| formula | symmetry | system | method | result |
|---|---|---|---|---|
| CoSn2 on top of ZnO(0001) | - | - | ML-r2SCAN | specific interface energy γi 0.76 J/m² |
| BaSnSiO5(010) surface | C2/c | from the bulk band edges | ML-r2SCAN | valence band maximum below the vacuum level 6.92 eV |
| La6FeTe3S4 | I-4 | - | ML-r2SCAN | K0 61 GPa |
| Sr4HfTiO8 | C2/m | - | ML-r²SCAN+rVV10, quasi-harmonic to first order | r2SCAN-calculated average linear thermal expansivity at T = 300 K 10.1 ppm/°C |